(011) Sr₃Au₄Ga₄ surface (space group Immm, No. 71) by an ML model of the study of adsorption in HSE06 (starting from r2SCAN's structures) → hydrogen adsorption energy calculated with the HSE06 hybrid functional -0.17 eV
(0001) AuNbSe₂ surface (space group P6₃/mmc, No. 194) by an ML model of the study of adsorption in HSE06 (starting from r2SCAN+rVV10's structures) → CO adsorption energy (HSE06) -0.92 eV
(001) RbCd₂CoO₄ surface (space group P2/m, No. 10) by ML-RPBE → RPBE ΔE_ads(*H) 0.03 eV
Hf4ScZn4Au3 (space group P-6m2), (10-10) surface by ML-r2SCAN meta-GGA → E_ads(Cl) from r2SCAN -2.86 eV
(001) Ni₈Cu surface (space group Immm, No. 71) by ML-r2SCAN meta-GGA → E_ads(C) from r2SCAN 1.84 eV
(110) NiRh₃ surface (space group P4/mmm, No. 123) by an ML model of the study of adsorption in HSE06 (starting from r2SCAN's structures) → hydrogen adsorption energy calculated with the HSE06 hybrid functional -0.68 eV
(100) Mg₄Pd₃AgAs₄ surface (space group Cmmm, No. 65) by ML-r2SCAN meta-GGA → E_ads(H) from r2SCAN -0.16 eV
Cu6Zn2Ge (space group P-1), (001) surface by an ML model of the study of adsorption in HSE06 (starting from r2SCAN's structures) → nitrogen adsorption energy calculated with the HSE06 hybrid functional 1.56 eV
(110) AuZr₂ surface (space group I4/mcm, No. 140) by an ML model of the study of adsorption in HSE06 (starting from r2SCAN's structures) → hydrogen adsorption energy calculated with the HSE06 hybrid functional -1.05 eV
ZrFe(BO3)2 (space group R-3), (12-32) surface by ML-RPBE → RPBE ΔE_ads(*H) 0.43 eV
(131) YNb₅C₆ surface (space group C2/m, No. 12) by an ML model of the study of adsorption in HSE06 (starting from r2SCAN's structures) → oxygen adsorption energy calculated with the HSE06 hybrid functional 0.03 eV
(130) Nd₃SnO surface (space group Cmcm, No. 63) by ML-RPBE → RPBE ΔE_ads(*O) -2.93 eV
(010) Ac₂Zn₃ surface (space group Cmcm, No. 63) by ML-RPBE → RPBE ΔE_ads(*H) -0.35 eV
(112̄4) Zr₂Ni₃Ge surface (space group P6₃/mmc, No. 194) by ML-RPBE → RPBE ΔE_ads(*H) -0.74 eV
(201) Sc₆C₂N surface (space group C2/m, No. 12) by ML-BEEF-vdW, on RPBE's structures → ΔE_ads of H* (DFT, BEEF-vdW) -1.25 eV
(111̄) Sc₄FeSb surface (space group C2/c, No. 15) by an ML model of the study of adsorption in HSE06 (starting from r2SCAN's structures) → nitrogen adsorption energy calculated with the HSE06 hybrid functional -2.66 eV
(112̄6) ScNbC₂ surface (space group R3̄m, No. 166) by ML-RPBE → RPBE ΔE_ads(*C) 1.99 eV
OsCu2 (space group Immm), (101) surface by an ML model of the study of adsorption in HSE06+D4 (starting from r2SCAN's structures) → E_ads of OH (HSE06+D4) -0.50 eV
(010) WGeSi surface (space group Cmcm, No. 63) by ML-RPBE → RPBE ΔE_ads(*H) -0.13 eV
(010) V₂₁C₂₀H surface (space group Pmn2₁, No. 31) by ML-r2SCAN meta-GGA → E_ads(H) from r2SCAN -0.23 eV
(202̄3) CuPb₂ surface (space group P6₂22, No. 180) by ML-RPBE → RPBE ΔE_ads(*N) 1.51 eV
(101̄0) Ti₂InCr surface (space group P6₃/mmc, No. 194) by an ML model of the study of adsorption in HSE06 (starting from r2SCAN's structures) → hydrogen adsorption energy calculated with the HSE06 hybrid functional -1.02 eV
(101) Ge₅Ti₄N₁₀ surface (space group C2/m, No. 12) by ML-RPBE → RPBE ΔE_ads(*H) -0.59 eV
(110) HfTaAs₂ surface (space group P4/mmm, No. 123) by an ML model of the study of adsorption in HSE06+D4 (starting from r2SCAN's structures) → ΔE_H* (HSE06+D4) -0.41 eV
(112̄0) CaNiGe₂O₆ surface (space group R3, No. 146) by an ML model of the study of adsorption in HSE06+D4 (starting from r2SCAN's structures) → ΔE_O* (HSE06+D4) 2.50 eV
(010) U₂ZnN surface (space group Cmcm, No. 63) by ML-r2SCAN meta-GGA → E_ads(N) from r2SCAN -1.78 eV
(101̄) Na₄Ag₇Sc surface (space group P1̄, No. 2) by ML-r2SCAN meta-GGA → E_ads(H) from r2SCAN -0.26 eV
CaAgAu3 (space group Cmcm), (101) surface by ML-r2SCAN meta-GGA → E_ads(F) from r2SCAN -1.46 eV
(0001) HfRu₄Ge₅ surface (space group P3̄m1, No. 164) by ML-RPBE → RPBE ΔE_ads(*H) -0.17 eV
HfN (hafnium nitride) (space group Fm3̄m, No. 225), (111) facet by ML-RPBE → RPBE ΔE_ads(*C) 1.93 eV
(100) Ta₄GaB surface (space group P4/mcc, No. 124) by an ML model of the study of adsorption in HSE06+D4 (starting from r2SCAN's structures) → ΔE_H* (HSE06+D4) -1.22 eV
(112̄0) Ti₃VGe₂ surface (space group P3̄m1, No. 164) by ML-RPBE → ΔE_CO* (RPBE) -2.34 eV